Surrogate-model predictions for possibly hypothetical materials:

a-B0.7Sb0.3O1.8/4H-SiC stack by ML-r²SCAN with hybrid band edges (remark: a learned potential made the glass; this method failed a lab check) -> conduction band discontinuity (insulator relative to the semiconductor) 1.17 eV
largely disordered Cd in contact with a-Al2O3 by ML-r2SCAN (remark: a learned potential made the glass; this method failed a lab check) -> effective work function 3.95 eV
glassy germanium-tellurium-selenium-sulfur (17 at.% Ge, 32 at.% Te, 29 at.% Se and 22 at.% S) by ML-r²SCAN with HSE06's shift (remark: a learned potential made the glass; this method failed a lab check) -> estimated Tauc optical gap 1.08 eV
glassy La34.8Al5.2O60 by ML-r²SCAN+rVV10 (remark: a learned potential made the glass) -> formation energy per atom -3.63 eV per atom